Estimated by a model fitted to DFT

Task: estimate the ML-predicted HSE06 result for Te at an O site next to the Cu vacancy in Cu2O (Pn-3m).
Answer: charge-conserving binding energy for Te_O(0) + v_Cu(0) → Te_O–v_Cu(0) 2.29 eV

Task: estimate the surrogate HSE06 result for a complex of one Cu atom in an interstitial position and one O atom in an interstitial position at nearest-neighbour separation in zinc-blende SiGe (F-43m) (an ordered alloy) (remark: shallow levels aren't counted).
Answer: CBM-referenced depth of ε(+1/-1) 0.1 eV